# Machine-learning estimates for possibly hypothetical materials (not calculations)

* AgNbO₃/SrₓCa₁₋ₓTiO₃ (x = 0.5) heterojunction, (001) orientation, at the in-plane lattice constant of LSAT: an ML model of a dielectric-dependent hybrid+SOC (remark: this method failed a lab check) electron barrier from the first layer into the second 0.8 eV
* La2Mg3Ge4 (P21/c): ML-r²SCAN formation energy -0.7 eV per atom
* amorphous B₀.₃₂Al₀.₂₆Si₀.₂₄Ta₀.₁₈O₀.₇₂N₀.₇₂: ML-r²SCAN with HSE06's shift (remark: a learned potential made the glass; this method failed a lab check) predicted Tauc gap 3.8 eV
* LaGaO₃ (lanthanum gallium oxide) (R3̄c), (101̄1) face, from the bulk band edges: ML-HSE06 ionization energy 6.4 eV
* Ra₂Te₁₅O₃₂(101̄1) surface (R3̄): ML-r²SCAN surface energy 0.4 J/m²
* amorphous Ta42Fe24Ti18Hf16 oxide: ML-r²SCAN with HSE06's shift (remark: a learned potential made the glass; this method failed a lab check) predicted Tauc gap 4.3 eV
* In₀.₃₇₅Ga₀.₆₂₅As₀.₄₃₇₅Sb₀.₅₆₂₅/In₀.₁₂₅Al₀.₆₂₅Ga₀.₂₅Sb heterojunction, (001) orientation, at the in-plane lattice constant of InAs: ML-HSE06+SOC (remark: this method failed a lab check) electron barrier from the first layer into the second 0.9 eV
* SrMnCrSO8 (P-1): ML-r²SCAN+U formation energy -2.2 eV per atom
* As₂H₂₅C₂N₁₅O₅ (Imm2): ML-r²SCAN+rVV10 electron effective mass 0.9 electron masses
* CoPt(100)/GaF₃(011̄2): ML-r²SCAN+rVV10 with HSE06 band edges (remark: this method failed a lab check) electron barrier 1.2 eV
* ZnNi10Ge3O17 (C2/m): ML-r²SCAN+U electron effective mass 0.3 electron masses
* SrGeO₃(100)/CaZn₂P₂(0001) interface: ML-r²SCAN+rVV10 (remark: this method failed a lab check) work of separation 0.7 J/m²